Machine-learning estimates, not calculations

Compound; Functional; Remark; Work of separation [J/m²]
Sn(100) on top of hexagonal CdSe(10-10); ML-predicted r²SCAN+rVV10; this method failed a lab check: work of separation; 0.5